Estimates, from a fitted model

For each compound: ML-estimated bulk modulus [GPa]; ML-estimated thermal conductivity k [W/(m K)]; ML-estimated T_m [K]
Rb2SeBr6 16.1 0.56 875
Fe2W3O9 167 4.7 1599
Gd4Se7O5 64 9 1413
Sm1.9Bi0.1Ir2O7 198 3.2 1897
Er2Ge4N6C (P21/c, no. 14) 117 4.7 1539
NdRh4Ga12 113 9 1287
Pm-3m Ag0.75Cu2.25N0.98O0.05 107 3.2 1138
FeAuO3 134 7.1 1213
KMn2O4 85 3.2 1573
Hf2NiSe5 51 2.1 1572
KBaF4 37.4 1.6 855
Zr0.9Hf0.1Cl2 41.0 4.4 1107
YPtSi 142 16 2029
Pd0.68Ag0.32 161 90 1543
Sn2TeO 33.7 1.6 933
La6S6As17 72 1.7 1361
V0.4008Al0.6012Fe0.003HO2 117 4.9 1376
NaP3 18.6 3.1 738
Si4Rh17 248 18 1794
NiSn2H10 16.2 2.6 348
AlCuPt2 214 51 1683
Eu0.99Y0.01Ge 50 3.6 1504
BaReF9 24.7 1.0 549
Ce0.96In0.04S1.85 78 1.6 1885
Ca0.95Y0.05 18.9 90 983
Mg0.88Mn0.12Cr2O4 195 9 2506
CaCd(CO3)2 90 3.5 1382
AgH2IO5 42.5 1.3 595
MnAsO3 81 3.1 1204
B2Pd 225 45 1645
Eu9VB6SbO22 96 2.4 1647
SiRuO4 158 13 1505